Estimated by a model fitted to DFT

- film of orthorhombic PbBr₂(001) on trigonal CaO₂H₂(0001): ML-estimated r²SCAN+rVV10 work of separation 0.26 J/m²
- film of rhombohedral KLaS₂(0001) on cubic Cs₂PbCl₆(110): ML-estimated r²SCAN+rVV10 work of separation 0.37 J/m²
- P4/mbm Hf3Ge2(110) on Pnma NiSi(111): ML-estimated r²SCAN+rVV10 work of separation 4.11 J/m²
- film of PbFCl-type LaSF(001) on rhombohedral NaErS₂(10-14): ML-estimated r²SCAN+rVV10 work of separation 1.02 J/m²
- Im-3m Li(111) on Pm-3m TiTc(100): ML-estimated r²SCAN+rVV10 work of separation 2.34 J/m²
- Pd(111) on top of W₂C(111): ML-estimated r²SCAN+rVV10 (remark: this method has passed no lab check, and failed one on pairs that react) work of separation 4.03 J/m²
- film of orthorhombic CoAsS(010) on tetragonal ZnGa₂Se₄(100): ML-estimated r²SCAN+rVV10 work of separation 0.51 J/m²
- film of fluorite-type PrH₂(110) on fcc Ag(111): ML-estimated r²SCAN+rVV10 work of separation 1.39 J/m²
- film of hexagonal Ti(0001) on tetragonal TiAl₃(101): ML-estimated r²SCAN+rVV10 work of separation 4 J/m²
- film of tetragonal ZrSiS(001) on orthorhombic Ba₂ZnSb₂(010): ML-estimated r²SCAN+rVV10 (remark: this method failed a lab check: work of separation) work of separation 0.63 J/m²
- film of hexagonal Co(10-10) on rutile IrO₂(110): ML-estimated r²SCAN+rVV10 work of separation 2.63 J/m²
- Al(111) on Ta3N5(011) (pseudobrookite structure): ML-estimated r²SCAN+rVV10 (remark: this method failed its lab check) work of separation 1.27 J/m²
- Ag(001) on top of RuO₂(101): ML-estimated r²SCAN+rVV10 (remark: this method has passed no lab check, and failed one on pairs that react) work of separation 1.4 J/m²
- I4122 CdAs2(100) on F-43m ZnSe(111)A: ML-estimated r²SCAN+rVV10 work of separation 0.61 J/m²
- film of cubic InP(100) on tetragonal ZnSiAs₂(101): ML-estimated r²SCAN+rVV10 work of separation 1.12 J/m²
- Fm-3m Ca(111) on Pm-3m Ni3Si(100): ML-estimated r²SCAN+rVV10 work of separation 2.81 J/m²